Machine-learning estimates

Task: estimate the ML-r2SCAN result for the a-HfO2–largely disordered IrTa interface (remark: a learned potential made the glass; this method failed a lab check).
Answer: effective work function 4.08 eV